Approximate values: calculated results with some random noise added.

For the transition level above valence band (+1/0) of a W dopant on a Zr site in monoclinic zirconia, approximate DFT-r2SCAN yields 2.96 eV.
In the approximate DFT-HSE06 description of the Hf-vacancy pair (Hf(Al)–V(Al)) in sapphire (alumina), the transition level below conduction band (0/-1) is 6.83 eV.
Next is P on Si's site next to interstitial H in diamond cubic Si (Fd-3m), where approximate DFT-HSE06 puts the binding energy (positive if they attract) (between neutral defects) at 1.8 eV.
Result for Se on Si's site next to Te on Si's site in diamond cubic Si (Fd-3m), approximate DFT-HSE06 level, binding energy (positive if they attract) (between neutral defects): 1.59 eV.
Within approximate DFT-r2SCAN, the migration barrier (in all three dimensions) for interstitial F diffusion in fcc rhodium (#225) comes to 0.90 eV.
Q: What is the approximate DFT-HSE06 binding energy (positive if they attract) (between neutral defects) for the B-C pair (B(Si)–C(Si)) in quartz (silica) (#154)? A: 0.91 eV.
The approximate DFT-r2SCAN number for the lowest energy found relative to the nearest pair (charge -1, 3.56 Å apart) of the Al-Si pair (Al(C)–Si(C)) in carbon (#227) is -3.9 eV.
At the approximate r2SCAN (Ansatz, relaxing) level, the segregation energy per defect for the Si-segregated Σ5(210) boundary in Cu (interstitial position 1) is -0.45 eV.
As for the O-O pair (O(S)–O(S)) in 2H-molybdenum disulfide, the binding energy (positive if they attract) (between neutral defects) with approximate DFT-HSE06 comes out at about -0.26 eV.
Approximate HSE06 + spin-orbit coupling predicts the electron barrier from the first layer into the second for the AlxGa1−xAs (x = 0.9375)/In0.5Al0.4375Ga0.0625P heterojunction, (110) orientation, at the in-plane lattice constant of GaAs to be 0.0 eV.
Property: hole barrier from the first layer into the second; system: Al0.25Ga0.75Sb/AlSb on AlSb(001); approximate HSE06 + spin-orbit coupling value: about 0.3 eV.
